Q: What does ML-HSE give for ordered Sr1.5Ca2.5MgTe5 in No. 66?
A: The high-frequency dielectric constant is 5.90.

Task: estimate the ML-r2SCAN+rVV10 result for 48.1In2O3–38.5SnO2–13.3MgO glass (mol%) (remark: a learned potential made the glass).
Answer: density (d) 6.58 g/cm³

Task: estimate the ML-r²SCAN result for a dilute Hf solute in Sn in I41/amd.
Answer: solution energy E_sol (elemental solute reference) 0.70 eV

Task: estimate the ML model of a dielectric-dependent hybrid + spin-orbit coupling result for the Ba0.5Sr0.5HfO3/Ca0.5Pb0.5ZrO3 heterojunction (substrate: Ba0.5Sr0.5HfO3(001)) (remark: this method failed a lab check).
Answer: VBM of the first layer relative to the second layer -1.38 eV

Q: What does ML-HSE give for Am1 B4 Ga3 O12 in No. 5?
A: The high-frequency dielectric constant is 3.25.

Task: estimate the ML-r2SCAN+rVV10 result for paired As-on-S and S-on-As antisites in As2 Co2 Mg2 S11 Zr1 in No. 166 (charge: 0).
Answer: site-exchange energy for two neighboring atoms 1.80 eV

Task: estimate the ML-HSE result for Al4 Bi6 Mg24 Te21 in No. 52.
Answer: estimated energy band gap 1.66 eV

Task: estimate the ML-r2SCAN with HSE06 band edges result for a substitutional Sb impurity at the Ge site (Sb_Ge) in ordered Ge0.1875Si0.8125 in No. 1 (remark: further charges may be stable).
Answer: (+/0) defect level above the top of the valence band 1.05 eV

Q: What does ML-r2SCAN with HSE06 band edges give for Cu on Ca's site in Ca3(BO3)2 in R-3c (in the growth that favours it most) (remark: further charges may be stable)?
A: The formation energy (EF = Eg/2) is 0.84 eV.

Q: What does ML-r2SCAN+rVV10 give for 38.9Bi2O3–38.1Ta2O5–23TiO2 glass (mol%) (remark: a learned potential made the glass)?
A: The density (d) is 7.89 g/cm³.

Q: What does ML-r²SCAN give for TbSF in P41212 (at 300 K)?
A: The isotope-pure lattice thermal conductivity (LTC) is 4.0 W/(m·K).

Q: What does ML-r²SCAN give for amorphous Sb82Ta18 oxynitride with 29% N (remark: a learned potential made the glass)?
A: The formation energy is -1.46 eV per atom.

Q: What does ML-r²SCAN give for Au3 Ba1 Mg9 in No. 12?
A: The Drude plasma frequency is 4.22 eV.

Q: What does ML-r2SCAN+rVV10 give for RbLaZnSe3 in R-3 (temperature: 300)?
A: The average LTC at room temperature excluding isotope scattering, from r2SCAN Boltzmann transport calculations is 1.02 W/(m·K).

Task: estimate the ML-r²SCAN result for a neutral N vacancy (V_N) in Be5 C1 N8 Nb3 in No. 11 (N-rich).
Answer: formation energy 1.10 eV

Task: estimate the ML-r²SCAN result for Hf6W3Tc2Cu6Zn in R-3m.
Answer: incompressibility 181 GPa

Task: estimate the ML-r²SCAN result for VOs on an amorphous ZrO2 substrate (remark: a learned potential made the glass).
Answer: work of separation W_sep without relaxation 3.31 J m⁻²

Task: estimate the ML-r2SCAN+rVV10 with HSE06 band edges result for a film of orthorhombic SrSn(111) on hexagonal AgCoO2(10-10) (remark: this method failed a lab check).
Answer: n-type Schottky barrier 0.97 eV

Task: estimate the ML-HSE result for Au1 Ba2 O6 Pu1 in No. 225.
Answer: estimated energy band gap 1.93 eV

Task: estimate the ML-HSE result for BaSnCa2Te4 in P2/m.
Answer: high-frequency dielectric constant 7.50

Q: What does ML-r2SCAN+rVV10 give for ThTe3 in bilayer form (remark: this method failed a lab check)?
A: The work of adhesion is 0.294 J m⁻².

Task: estimate the ML-HSE result for Cu4 Ge1 Na2 S7 Sn1 in No. 67.
Answer: estimated energy band gap 1.97 eV

Q: What does ML-r2SCAN+rVV10 give for the A15 Nb3Au(110)/pyrochlore La2Zr2O7(110) interface (remark: this method failed a lab check)?
A: The interfacial work of separation is 1.64 J m⁻².

Q: What does ML-r²SCAN give for Au1 Co9 Ir3 Sn2 Sr8 in No. 87?
A: The Drude plasma frequency is 1.74 eV.

Q: What does ML-r²SCAN give for PbTeO3 in I4/mcm?
A: The estimated energy band gap is 2.64 eV.

Task: estimate the ML-HSE06 + spin-orbit coupling result for the GaAs/In0.125Al0.625Ga0.25P heterojunction (substrate: InP(001)) (remark: this method failed a lab check).
Answer: CBM of the second layer relative to the first layer 0.20 eV

Q: What does ML-r²SCAN give for the (103) face of Ag2 Ti1 in No. 129?
A: The workfunction is 4.20 eV.

Task: estimate the ML-r2SCAN+rVV10 result for the 1L-WSi2N4/NiAl(110) interface.
Answer: ideal work of separation (unrelaxed) 0.34 J m⁻²

Q: What does ML-r2SCAN with HSE06 band edges give for Eu on Y's site in Y2SiO5 in P21/c (remark: further charges may be stable)?
A: The (+/0) defect level above the top of the valence band is 1.01 eV.

Q: What does ML-HSE give for a substitutional Ti impurity at the Ta site (Ti_Ta) in Mg1 O6 Ta2 in No. 136 (remark: further charges may be stable)?
A: The (0/−) defect level above the top of the valence band is 0.59 eV.

Q: What does ML-r²SCAN give for a neutral Hf vacancy (V_Hf) in Cu4 Hf1 S4 in No. 47 (Hf-rich)?
A: The formation energy is 5.25 eV.

Q: What does ML-r2SCAN+U give for Ac1 Mo3 O14 Tc1 Zn4 in No. 149?
A: The average electron effective mass is 8.9 m_e.